Read every value below as a machine-learned estimate of what the stated method would give, not as a calculation or measurement. Some random noise has been added.

At the ML-HSE06 level, the binding energy (positive if they attract) (between neutral defects) for a B–Ni defect pair (B_i–Ni_i) in zinc blende Si0.5Ge0.5 (modeled as an ordered alloy) is 1.4 eV.
ML-HSE06 overall cluster binding energy (all species neutral, positive when more stable than the fully separated parts) for a dopant-vacancy complex of composition B3AlV in Si: about 2.68 eV.
The ML-HSE06 prediction for the E_bind (> 0 is attractive) for neutral defects of a defect pair of Si-site Zn and a Pd interstitial defect (Zn(Si)–Pdᵢ) in zinc-blende SiGe (No. 216, an ordered alloy) is 1.9 eV.
We consider a complex of the Co interstitial and a substitutional C impurity in Ge, for which the ML-HSE06 binding energy Eb (energy cost of separating the pair) for neutral defects is about 0.9 eV.
Here the pairing energy (neutral defects, positive = bound) for W on Ge's site next to interstitial B in diamond-cubic Ge (Fd-3m) is given by ML-HSE06 as about 2.3 eV.
Entry for the defect in α-germanium made by adding a single Mn interstitial to a vacancy decorated with two C on adjacent substitutional sites: ML-HSE06 interstitial trapping energy (energy before capture minus energy after, neutral charge states throughout) = about 4.76 eV.
Entry for a pair made of a substitutional nickel impurity and fluorine in an interstitial position in Si: ML-HSE06 binding energy of the complex (neutral defects, positive if bound) = about 1.6 eV.
Method: ML-HSE06; property: total binding energy (fully separated minus clustered, neutral charge states throughout); structure: a single ZnIn3V defect in α-germanium; value: 3.92 eV.
Evaluating the binding energy (positive if they attract) (between neutral defects) for Sc on Si's site next to interstitial F in diamond cubic Si (Fd-3m) with ML-HSE06 gives about 2.20 eV.
